Formula & Space group & System & Theory & Remark & Result \\
\hline
ordered AgCdGa$_{0.5}$Al$_{0.5}$Te$_{1.5}$Se$_{1.5}$ & Cm & H in an interstitial position, under the most favorable growth conditions for the defect & ML-r²SCAN with HSE06 band edges & further charges may be stable & formation energy with Fermi level in mid gap 1.51 eV \\
alumina (Al$_{2}$O$_{3}$) & C2/m & substitutional Ca on the Al site & an ML model of the study of a defect (r²SCAN, against HSE06's band edges, with one trapped carrier's self-interaction removed) & further charges may be stable & defect's formation energy in mid-gap, under the growth that favours it 1.36 eV \\